Compound  Method  Electron barrier [eV]
CuAu(101)/MgF2(100) (rutile structure) interface  ML-r2SCAN+rVV10 with HSE06 band edges  2.98
Nb(110)/LaGaO3(010) (orthorhombic perovskite structure) interface  ML-r2SCAN+rVV10 with HSE06 band edges  1.98
Cu3Au(111)/ZrO2(110) (polar orthorhombic hafnia structure) interface  ML-r2SCAN+rVV10 with HSE06 band edges  2.34
Na(110)/LaPO4(010) (monazite structure) interface  ML-r2SCAN+rVV10 with HSE06 band edges  1.94
Nb(110) on SnO(001) (litharge structure)  ML-r2SCAN+rVV10 with HSE06 band edges  -0.16
Rh(111) on ZrO2(−111) (baddeleyite structure)  ML-r2SCAN+rVV10 with HSE06 band edges  2.03
Ir(111)/AlF3(01−12) (rhombohedral trifluoride structure) interface  ML-r2SCAN+rVV10 with HSE06 band edges  2.41
Fe(110)/C(111) (diamond structure) interface  ML-r2SCAN+rVV10 with HSE06 band edges  3.90
V(110) on ZrSiO4(100) (zircon structure)  ML-r2SCAN+rVV10 with HSE06 band edges  1.76
Cd(0001) on Li2SiO3(100) (lithium metasilicate structure)  ML-r2SCAN+rVV10 with HSE06 band edges  3.32
Be(0001)/La2SiO5(100) (X1 oxyorthosilicate structure) interface  ML-r2SCAN+rVV10 with HSE06 band edges  3.22
Ir(111)/ZnO(11−20) (wurtzite structure) interface  ML-r2SCAN+rVV10 with HSE06 band edges  0.43